Surrogate-model predictions for known or invented materials:

We ran ML-r2SCAN on Ir52Nb42Pt6 amorphous alloy (at.%) (remark: a learned potential made the glass) and found that its formation energy is -0.4 eV per atom.
When a-(SiO2)0.925(K2O)0.075 is calculated with ML-r2SCAN+rVV10 (remark: a learned potential made the glass), the formation energy is -2.9 eV per atom.
When a-(SiO2)0.675(Na2O)0.185(B2O3)0.139 is calculated with ML-r2SCAN+rVV10 (remark: a learned potential made the glass), the formation energy is -2.7 eV per atom.
We ran ML-r2SCAN+rVV10 on a-P0.56Si0.44O1.44N0.56 (remark: a learned potential made the glass) and found that its formation energy is -2.1 eV per atom.
We ran ML-r2SCAN+rVV10 on a-As53Te20Se27 (at.%) (remark: a learned potential made the glass) and found that its formation energy is 0.1 eV per atom.
When Fe68Mo6B2P24 amorphous alloy (at.%) is calculated with ML-r2SCAN (remark: a learned potential made the glass), the formation energy is -0.1 eV per atom.
We ran ML-r2SCAN+rVV10 on amorphous B43Ni33Ge24 oxide (remark: a learned potential made the glass) and found that its formation energy is -2.0 eV per atom.
We ran ML-r2SCAN+rVV10 on a-(SiO2)0.568(Sc2O3)0.239(ZrO2)0.142(Al2O3)0.052 (remark: a learned potential made the glass) and found that its formation energy is -3.3 eV per atom.
We ran ML-r2SCAN+rVV10 on amorphous As5Te52S43 (remark: a learned potential made the glass) and found that its formation energy is 0.1 eV per atom.
We ran ML-r2SCAN+rVV10 on a-(Al2O3)0.516(HfO2)0.361(La2O3)0.123 (remark: a learned potential made the glass) and found that its formation energy is -3.4 eV per atom.
We ran ML-r2SCAN+rVV10 on amorphous Al81Zr19 oxynitride with 50% N (remark: a learned potential made the glass) and found that its formation energy is -2.3 eV per atom.
We ran ML-r2SCAN+rVV10 on a-(In2O3)0.667(SiO2)0.233(SnO2)0.1 (remark: a learned potential made the glass) and found that its formation energy is -2.0 eV per atom.